Predictions of a model fitted to DFT for known or invented materials

Within ML-r2SCAN+rVV10 and HSE06, In2CdSiTe3Se4 (P1, triclinic) is found to have a total (electronic + ionic) dielectric constant of 11.8.
Within ML-r2SCAN+rVV10, a-TeO2–PbO (84 mol% TeO2, 16 mol% PbO) (remark: a learned potential made the glass) is found to have an energy of formation of -1.12 eV atom⁻¹.
Within ML-r²SCAN, amorphous Zr54N20Ni26 (remark: a learned potential made the glass; the modulus is about 15% above a fully relaxed glass's) is found to have an E-modulus of 119 GPa.
ZrMgLa2Te6 (P21/c, monoclinic) was studied in ML-HSE06, where its total (electronic + ionic) dielectric constant equals 25.0.
Within ML-r2SCAN+rVV10 with HSE06 band edges, a cubic CaS(100)/cubic Ge(110) stack, fit 3 is found to have a valence band step from Ge to CaS of -2.18 eV.
Within ML-HSE06 with spin–orbit coupling, an InAs/MgTe0.875S0.125 heterostructure, strained to Zn0.4375Mg0.5625Te (110) (remark: this method failed a lab check) is found to have a conduction band step from InAs to MgS0.125Te0.875 of 1.72 eV.
Within ML-r2SCAN+rVV10, a-Ge49Te27Se24 (at.%) (remark: a learned potential made the glass) is found to have a density (d) of 5.19 g/cc.
Na5Pu3InHg3P6O28 (Cmc21) was studied in ML-HSE06, where its estimated Eg equals 2.69 eV.
Within ML-r²SCAN, the SrSeO4(1 1 2) surface (I41/a, tetragonal) (from the bulk band edges) is found to have an ionization energy of 8.07 eV.
Within ML-r2SCAN+rVV10, Sr4As2Se6BrCl (Pmn21, orthorhombic) is found to have an effective mass of a hole (m*h) of 1.64 mₑ.
TiUB4 (Pbam, orthorhombic) was studied in ML-r²SCAN, where its ΔEf equals -0.74 eV atom⁻¹.
Mn at infinite dilution in face-centered cubic Pt was studied in ML-r²SCAN, where its enthalpy of dissolution of the solute from its elemental form equals -2.15 eV.
the InCa2AgTe4(0 0 1) surface (I-42m, tetragonal) was studied in ML-RPBE, where its DFT-RPBE adsorption energy E_ads of H equals 1.05 eV.
Within ML-r2SCAN+rVV10, a-Bi2O3–TeO2–SiO2 (30.7 mol% Bi2O3, 37.9 mol% TeO2, 31.4 mol% SiO2) (remark: a learned potential made the glass) is found to have a density (d) of 6.47 g/cc.
Within ML-r²SCAN, the Cu2Ca8O9(1 0 0) surface (Pc, monoclinic) is found to have a surface energy per unit area of 0.75 J m-2.
Within ML-r²SCAN, a Tl3Co/HfO2 gate stack (remark: a learned potential made the glass; this method failed a lab check) is found to have an effective gate work function φm,eff of 3.87 eV.
trirutile MgSb2O6(101) contacted by hexagonal Ti2AlC(0001), fit 2 was studied in ML-r2SCAN+rVV10 with HSE06 band edges (remark: this method failed a lab check), where its Schottky barrier Φn equals -0.15 eV.
amorphous Y1O1.09N0.27 on InP was studied in ML-r2SCAN with hybrid band edges (remark: a learned potential made the glass; this method failed a lab check), where its conduction band discontinuity (barrier for electrons) equals 1.86 eV.
Within ML-r2SCAN+rVV10 with HSE06 band edges, cubic ZnSe(111)A contacted by cubic YB6(110), fit 2 (remark: this method failed a lab check) is found to have a Schottky barrier Φn of 0.76 eV.
SnAu2Y (Fm-3m, cubic) was studied in ML-r²SCAN, where its bulk modulus B equals 100 GPa.
trigonal ZrS2(0001) contacted by hexagonal ZrNi3(10-10) was studied in ML-r2SCAN+rVV10 with HSE06 band edges (remark: this method failed a lab check), where its Schottky barrier Φn equals 0.23 eV.
The (100) surface of Cr6GaSb (Pm-3) was studied in ML-BEEF-vdW, on RPBE's structures, where its adsorption energy ΔE_H calculated with the BEEF-vdW functional equals -0.64 eV.
Pm on K's site in KNa2BO3 (Pmmn) (in the growth that favours it most) was studied in ML-r2SCAN with HSE06 band edges (remark: further charges may be stable), where its ΔHf (EF = E_VBM + Eg/2) equals 0.80 eV.
Within ML-HSE06 with spin–orbit coupling, a GaP0.0625As0.9375/In0.625Ga0.375As0.8125P0.1875 heterostructure, strained to GaAs (001) (remark: this method failed a lab check) is found to have a conduction band step from GaAs0.9375P0.0625 to In0.625Ga0.375As0.8125P0.1875 of -0.40 eV.